Crystal & Symmetry & System & Theory & Result \\
\hline
rhombohedral CsZn2(AlO3)Cl2 & R32, #155 & T = 300 K & ML-DFT (r2SCAN) & phonon thermal conductivity of the isotopically pure crystal 1.30 W/mK \\
tetragonal AlFeRh4Zn2 & P4/mmm, #123 & - & ML-DFT (r2SCAN) & elastic shear modulus 99 GPa \\